Q: What does ML-DFT-r2SCAN give for amorphous Ta-Si-Ni-B (26 at.% Si, 13 at.% Ni and 6 at.% B, balance Ta) (remark: a learned potential made the glass; the modulus is about 15% above a fully relaxed glass's)?
A: The modulus of elasticity is 194 GPa.

Q: What does ML-DFT-r2SCAN give for a solid solution of barium in tungsten at a temperature of 400 K?
A: The Gibbs energy of GB segregation is -3.05 eV.

Task: estimate the ML-DFT-r2SCAN result for CaGeS3 (space group Pnma).
Answer: r2SCAN-BTE orientationally averaged lattice thermal conductivity at 300 K in the isotopically pure limit 2.16 W/m-K

Q: What does ML-r2SCAN with HSE06 band edges give for Ce_N in La2Ce2BeZnN6 (space group P2_1/m) (remark: further charges may be stable)?
A: The (+1/0) charge transition level above the VBM is 1.48 eV.

Task: estimate the ML-DFT-HSE06 result for Cs3K3TiF10 (space group P-4b2).
Answer: estimated electronic band gap 5.32 eV

Q: What does ML-DFT-PBEsol give for Nb5InB6PS2 (space group P3m1)?
A: The bulk modulus B0 is 124 GPa.

Task: estimate the ML-r2SCAN+rVV10 result for amorphous H-W (41 at.% W, balance H, mass density 2.471 g cm⁻³) (remark: a learned potential made the glass).
Answer: modulus of elasticity 264 GPa

Q: What does ML-DFT-r2SCAN give for Ti5Si3/O-terminated diamond(111)?
A: The specific interface energy γi is -5.59 J/m^2.

Task: estimate the ML-DFT-r2SCAN result for V3Cu4Ag3O13 (space group Pnma) (remark: without LO-TO splitting).
Answer: highest-frequency Γ mode without LO–TO splitting 919 cm⁻¹

Q: What does ML-DFT-r2SCAN give for the CoBi4Sb2O3 (01-11) surface (space group P-3m1)?
A: The surface formation energy is 0.23 J/m^2.

Q: What does an ML model of the study of adsorption in HSE06 (starting from r2SCAN's structures) give for the SrLaSnSbO7 (011) surface (space group Imma)?
A: The HSE06 ΔE_ads(F) is -0.32 eV.

Task: estimate the ML-DFT-r2SCAN result for MnFeAl4N6 (space group R3m).
Answer: E_form -1.14 eV/atom